Surrogate-model predictions for known or invented materials (not simulated directly).

We ran ML-DFT (r2SCAN) on Y2GeTeCO10 [P21/c] and found that its bulk modulus is 122 GPa.
We ran ML-DFT (r2SCAN) on In₃ZnAu₂Al₃ [No. 189] and found that its bulk modulus is 80 GPa.